Estimates, from a fitted model

# ML-estimated band gap [electronvolts]; ML-estimated Young's modulus [GPa]; ML-estimated shear modulus [GPa]; ML-estimated bulk modulus B [GPa]; ML-estimated static dielectric constant
CuGa0.82In0.18Te2 1.24, 62, 23.8, 48.8, 12
CuIn0.99Ga0.01Se2 1.02, 59, 22.1, 56, 12
Sr2Cu2HfSe5 1.34, 65, 25.7, 51, 19
LiSbI2O6 3.29, 63, 24.9, 41.6, 10
Zn0.42Cd2.58P2 0.79, 68, 25.7, 65, 22
LaFe2BiSe6 0.40, 55, 20.9, 45.3, 28
RbSc(SO3)2 5.47, 48.2, 19.1, 31.8, 7.6
LiCl0.94I0.06 8.31, 46.9, 19.2, 31.9, 12
BiOI0.85Br0.15 1.70, 49.1, 19.6, 37.8, 39
Cs1.88Mn0.12SnSe3 (space group C2/m) 1.93, 18.3, 7.1, 15.3, 8
FeHg3I3Br2Cl3 2.38, 17.6, 6.7, 16.2, 9
Cs4Rb2CdSb2Cl14 3.33, 19.5, 7.6, 15.0, 10
Sb2Te0.6Se2.4 0.54, 45.9, 18.1, 39.8, 170
Tb2Ti2S0.7O6.3 2.15, 200, 78, 159, 42
LiIn(ClO3)4 6.25, 27.8, 11.2, 18.3, 6.7
Hf2Mg3S7 2.52, 83, 33.0, 65, 17
Cs4Zr2TiC4S16 1.99, 27.2, 10.9, 19.3, 15
La2MnNb4Cu3O18 1.92, 150, 58, 123, 34
Pb0.99Ca0.01S 0.42, 74, 29.8, 54, 220
Cs2Mg0.15Hg5.85S7 1.62, 34.1, 13.1, 36.8, 17
Ag3SF 1.26, 39.4, 14.7, 62, 19
Ag2MnS2 1.49, 52, 19.8, 59, 17
Sr2DyVO6 2.73, 150, 58, 117, 19
CaP1.4V0.6O4 2.74, 99, 38.9, 79, 8.0